According to ML-r²SCAN, Ba₃SrSb₂O₉ [P1̄] (T = 300 K) has a phonon thermal diffusivity of 0.36 mm²/s.